compound  space group  method  remark  result
melt-quenched amorphous Al0.4Si0.31Ta0.29O1.94  -  ML-r2SCAN meta-GGA  a learned potential made the glass  predicted gap with tail states 3.78 eV
LaIn7Si8Ni8  Pnma  ML-r2SCAN meta-GGA  -  predicted band gap 0.00 eV
Ba4SrU3O12  C2  ML-r2SCAN+U  -  hole mass 18.9 m_e
tetragonal Ac2Ge2N2Y  P42/ncm  ML-r2SCAN meta-GGA  -  shear modulus 39.3 GPa